Predictions of a model fitted to DFT for real and hypothetical materials (not calculations)

Formula	Space group	Theory	Energy change from FM to the most stable non-FM ordering [meV per magnetic atom]
triclinic La$_{16}$Ni$_{7}$HgO$_{24}$F$_{16}$	P$\bar{1}$	ML-r2SCAN+U	-53
tetragonal ZnMn$_{2}$As$_{2}$	I4/mmm	ML-r2SCAN	-293